ML estimates for materials that may not exist (not simulated directly):

We ran ML-r2SCAN on glassy Si₀.₄₆Mg₀.₃₄Al₀.₂Ox (remark: a learned potential made the glass) and found that its ΔEf is -2.96 eV atom⁻¹. When glassy Ge–Si–Te–Se (22 at.% Ge, 10 at.% Si, 38 at.% Te and 30 at.% Se) is calculated with ML-r²SCAN+D3 (remark: a learned potential made the glass), the ΔEf is -0.09 eV atom⁻¹. When glassy La-Al-Sr-O-N (cation ratio La:Al:Sr = 55:31:14, N/(N+O) = 0.08) is calculated with ML-r2SCAN (remark: a learned potential made the glass), the ΔEf is -3.15 eV atom⁻¹. When glassy Sr₀.₅Si₀.₂₈Al₀.₂₂Ox is calculated with ML-r2SCAN (remark: a learned potential made the glass), the ΔEf is -3.20 eV atom⁻¹. When amorphous As80Sc20 oxide is calculated with ML-r2SCAN (remark: a learned potential made the glass), the ΔEf is -2.15 eV atom⁻¹. When amorphous Ge88Mg12 oxide is calculated with ML-r2SCAN (remark: a learned potential made the glass), the ΔEf is -2.17 eV atom⁻¹. When glassy As–Sb–S (25 at.% As, 44 at.% Sb and 31 at.% S) is calculated with ML-r²SCAN+D3 (remark: a learned potential made the glass), the ΔEf is -0.03 eV atom⁻¹. We ran ML-r²SCAN+D3 on amorphous As50Si9S35Ga6 (remark: a learned potential made the glass) and found that its ΔEf is -0.18 eV atom⁻¹. When glassy Ge–Te–Se–S (18 at.% Ge, 22 at.% Te, 48 at.% Se and 12 at.% S) is calculated with ML-r²SCAN+D3 (remark: a learned potential made the glass), the ΔEf is -0.07 eV atom⁻¹. We ran ML-r2SCAN on amorphous Si74Mg16La10 oxide (remark: a learned potential made the glass) and found that its ΔEf is -3.00 eV atom⁻¹. When glassy Al₀.₅₃La₀.₄₁Si₀.₀₆Ox is calculated with ML-r2SCAN (remark: a learned potential made the glass), the ΔEf is -3.38 eV atom⁻¹. When glassy Si-Al-O-N (cation ratio Si:Al = 98:2, N/(N+O) = 0.16) is calculated with ML-r2SCAN (remark: a learned potential made the glass), the ΔEf is -2.55 eV atom⁻¹. When amorphous As53Y47 oxynitride with 40% N is calculated with ML-r2SCAN (remark: a learned potential made the glass), the ΔEf is -2.09 eV atom⁻¹. When amorphous Sb39Al36Sr25 oxynitride with 25% N is calculated with ML-r2SCAN (remark: a learned potential made the glass), the ΔEf is -2.16 eV atom⁻¹. When glassy Y₀.₄₄Si₀.₃₅Al₀.₂₁Ox is calculated with ML-r2SCAN (remark: a learned potential made the glass), the ΔEf is -3.37 eV atom⁻¹. We ran ML-r²SCAN+D3 on glassy Ge–Sb–S (29 at.% Ge, 22 at.% Sb and 49 at.% S) (remark: a learned potential made the glass) and found that its ΔEf is -0.15 eV atom⁻¹.